Read every value below as a machine-learned estimate of what the stated method would give, not as a calculation or measurement. Some random noise has been added.

Here the interfacial work of separation (both surfaces relaxed, impurity retained by the one that binds it more strongly) for the ruthenium aluminide (110)/molybdenum monoboride (112) interface with O at a dose of 2.6e14 cm^-2 (remark: this method has passed no lab check, and failed one on pairs that react) is given by ML-predicted r²SCAN+rVV10 as about 3.92 J m-2.
Q: What is the ML-predicted r²SCAN interfacial work of separation (both surfaces relaxed, impurity retained by the one that binds it more strongly) for a film of lithium(110) on B-terminated titanium diboride (0001) with 8.8e14 atoms/cm² of B at the interface (remark: not checked against measurements)? A: about 3.1 J m-2.
The ML-predicted r²SCAN+rVV10 data give the relaxed work of separation (impurity left on the energetically preferred surface) for the copper(001)/calcium fluoride (111) interface after the addition of a sheet density of 1.3e15 O atoms per cm² (remark: this method failed a lab check: a work of adhesion's change between two substrates) as about 0.42 J m-2.
The ML-predicted r²SCAN+rVV10 data give the work of separation (relaxed separated slabs minus the joined interface, per unit area, with the impurity on its preferred side) for an overlayer of tungsten(110) on Ta-terminated tungsten carbide-structured tantalum nitride (10-12) with an amount of O equivalent to 1 ML at the buried interface (remark: this method has passed no lab check, and failed one on pairs that react) as 1.4 J m-2.
With ML-predicted r²SCAN+rVV10, the relaxed work of separation (cost per unit area of detaching the film, with the impurity on the more favourable face) for calcium oxide (110) coated with tungsten(110), with 4.6e14 Zr atoms per square centimetre at the boundary (remark: this method failed a lab check: a work of adhesion's change between two substrates) is about 2.5 J m-2.
For silver(111) on baddeleyite-structured hafnium oxide (111) with 0.57 ML of F where the two meet (remark: this method failed a lab check: a work of adhesion's change between two substrates), we find the ML-predicted r²SCAN+rVV10 relaxed adhesion energy (work per area to split the interface, minimized over which surface keeps the impurity) to be 1.6 J m-2.
With exchange and correlation described by ML-predicted r²SCAN+rVV10, the relaxed separation energy per unit area for the gold(111)/C49-structured titanium disilicide (010) interface after the addition of S impurities at 8.0e14 cm⁻² (remark: this method has passed no lab check, and failed one on pairs that react) is about 0.6 J m-2.
At the ML-predicted r²SCAN+rVV10 level, the work of separation after relaxation for the gold(001)/ruthenium monosilicide (110) stack with 1.1e15 atoms/cm² of C between the layers (remark: this method has passed no lab check, and failed one on pairs that react) is 1.34 J m-2.
For the interfacial work of separation for nickel(111) on zinc aluminate (001) with 9.2e14 atoms/cm² of N where the two meet (remark: not checked against measurements), the ML-predicted r²SCAN value is about 0.65 J m-2.
The ML-predicted r²SCAN number for the interfacial work of separation (both surfaces relaxed, impurity retained by the one that binds it more strongly) of an interface holding 8.6 Cl atoms per square nanometre between gallium(010) and tungsten disilicide (101) (remark: not checked against measurements) is 0.13 J m-2.
Turning to nickel monoaluminide (110) on baddeleyite-structured hafnium oxide (111) with H impurities at 2.7e14 cm⁻² where the two meet (remark: not checked against measurements), the ML-predicted r²SCAN relaxed interfacial work of separation amounts to about 0.6 J m-2.
With the ML-predicted r²SCAN functional, the interfacial work of separation (both surfaces relaxed, impurity retained by the one that binds it more strongly) for the iridium(111)/tantalum hemicarbide (0001) boundary decorated with 3.4e14 N atoms per square centimetre (remark: not checked against measurements) works out to 4.0 J m-2.
If ML-predicted r²SCAN is used for the platinum(111)/lanthanum oxide (0001) boundary decorated with B at a dose of 7.5e14 cm^-2 (remark: not checked against measurements), the resulting interfacial work of separation is 1.7 J m-2.
Based on ML-predicted r²SCAN, the relaxed work of separation (impurity left on the energetically preferred surface) for rhodium(111) on tetragonal zirconia-structured hafnium oxide (001) with 7.9 H atoms per square nanometre where the two meet (remark: not checked against measurements) is estimated at about 0.53 J m-2.
The work of separation (relaxed, with the impurity staying on whichever surface gives the lower energy) obtained with ML-predicted r²SCAN for the gold(111)/Ti-terminated lead titanate (100) junction incorporating Al at 0.56 monolayer coverage (remark: not checked against measurements) is about 1.23 J m-2.
The ML-predicted r²SCAN+rVV10 number for the relaxed work of separation (cost per unit area of detaching the film, with the impurity on the more favourable face) of the CuPd(110)/tetragonal zirconia-structured hafnium oxide (101) stack with Mg at 13.4 atoms per nm² between the layers (remark: this method failed a lab check: a work of adhesion's change between two substrates) is 1.17 J m-2.
For reference, the ML-predicted r²SCAN separation energy per unit area (after relaxation, impurity kept on the side that minimizes the energy) for molybdenum(110) in contact with Sr-terminated strontium hafnate (010) across an interface containing Cl at an areal density of 10.5 nm^-2 (remark: not checked against measurements) is 0.4 J m-2.
The short answer is that the ML-predicted r²SCAN impurity-modified work of separation for lithium(110)/Nb-terminated niobium diboride (0001) with 0.30 ML of O between film and substrate (remark: not checked against measurements) is 2.12 J m-2.
